Estimates from a network trained on simulations for real and hypothetical materials (not simulated directly):

[ML-r2SCAN] amorphous SiO₂–HfO₂ dielectric stack incorporating a layer of Mo–P–O with cation fractions of 75% Mo and 25% P (remark: a learned potential made the glass; this method failed a lab check; the HfO2 is largely crystalline): threshold voltage shift ΔVth = -0.292 V